Estimates from a network trained on simulations for possibly hypothetical materials (not first-principles results):

Q: What does ML-r²SCAN+rVV10 give for Li(InH3)I in #36?
A: The max. phononic bandgap width is 910 cm⁻¹.

Task: estimate the ML-r²SCAN result for BaPdCu2 in #160.
Answer: unscreened plasma energy of the conduction electrons 4.79 eV

Q: What does ML-r²SCAN give for Zr9HgGeW3N20 in Pna21 (at 300 K)?
A: The percentage of κ_lat carried by phonon coherences is 22.7.

Q: What does ML-r²SCAN give for Ca4GdNi3O9 in #223?
A: The DOS at the Fermi level is 0.123 per eV per atom.

Task: estimate the ML-r²SCAN result for Pd6CuIn in #123.
Answer: modulus of hydrostatic compression 170 GPa

Q: What does ML-r²SCAN+rVV10 shifted to the HSE06 gap give for K2AuI in #166?
A: The n(0) is 1.95.

Q: What does ML-r²SCAN give for La3Al3Co2Si in #38?
A: The lowest unscreened intraband plasma energy over electric-field directions is 1.76 eV.

Q: What does ML-r²SCAN with spin–orbit coupling give for C9H13ClTi2O6 in #4?
A: The r2SCAN+SOC band gap is 3.02 eV.

Task: estimate the ML-r²SCAN+rVV10 result for MgIn2Te2Se2 in #5.
Answer: transverse sound velocity 1.74 km s⁻¹

Task: estimate the ML-r²SCAN+rVV10 result for the C7H8CdN4O5S (001) surface in #4 (from the bulk band edges).
Answer: CBM depth below vacuum 2.64 eV

Task: estimate the ML-r²SCAN+U result for BiCoO3 in #148.
Answer: electron mass parallel to the c-axis 2.58 m_0

Q: What does ML-r²SCAN give for Mg6AuGa in #139?
A: The ε″ (interband, 1.5 eV) is 31.8.

Task: estimate the ML-r²SCAN result for Ag7Pd2Al3 in #10.
Answer: ε″ (interband, 3 eV) 7.9

Task: estimate the ML-r²SCAN result for Sr4Ga3Sn2Pt6 in #61.
Answer: square root of the mean-square Fermi velocity 4.07 ×10⁵ m/s

Task: estimate the ML-r²SCAN result for Y2CuIn in P4/mmm.
Answer: ε″ (interband, 3 eV) 12.9

Task: estimate the ML-r²SCAN result for Ba2AgRhO6 in #87.
Answer: modulus of hydrostatic compression 105 GPa

Q: What does ML-r²SCAN give for Ca3In5GaNi2 in Pmmm?
A: The max. atomic moment is 0.231 Bohr magnetons.

Task: estimate the ML-r²SCAN result for CdPd2MnO6 in #160.
Answer: ε″ (interband, 1.25 eV) 5.14

Q: What does ML-r²SCAN give for Pd3As2P4 in #61?
A: The ρλ is 56.5 ×10⁻¹⁶ Ω m².

Task: estimate the ML-r²SCAN result for Na4Pu3AsS8 in R-3m.
Answer: atomisation energy per atom 4.11 eV/atom

Q: What does ML-r²SCAN give for Pt6NiBe2 in P-62m?
A: The ε″ (interband, 0.75 eV) is 73.

Q: What does ML-r²SCAN give for LuNiSb in #216?
A: The specific heat at constant volume at 298 K is 0.202 J/(g K).

Task: estimate the ML-r²SCAN result for Ba2Au7In12 in P-42m.
Answer: minimum plasma frequency 3.01 eV

Task: estimate the ML-r²SCAN result for Zr2N2S in #71.
Answer: conduction-band polaron mass 0.71 m_0

Q: What does ML-r²SCAN+rVV10 and r²SCAN give for Ba2HfTe4 in I4/mmm?
A: The maximum IR mode intensity is 965 km/mol.

Q: What does ML-r²SCAN give for HfTa2In in #123?
A: The cohesion energy calculated with SO coupling is 5.86 eV/atom.

Q: What does ML-r²SCAN give for the (133) surface of Hf9Mn6Zn10 in C2/m?
A: The half the trace of the surface stress tensor (tensile positive) is 1.01 N/m.

Q: What does ML-r²SCAN give for Co9Sn2Te in #123?
A: The imaginary part of the dielectric function at 633 nm is 22.1.

Task: estimate the ML-r²SCAN result for Ca2TiO4 in P21/c.
Answer: E(VB) − E(VB−1) 0.001 eV

Task: estimate the ML-r²SCAN result for LaCeHf3Ag5 in #6.
Answer: magnitude of the spin polarization at the Fermi level 1.7 %

Q: What does ML-r²SCAN give for Mn6Al3As4O20 in #97?
A: The max. atomic moment is 4.2 Bohr magnetons.

Q: What does ML-r²SCAN+rVV10 and r²SCAN give for CaGeTe2 in Pm?
A: The maximum effective transverse piezoelectric coefficient e31,f is 1.08 C m⁻².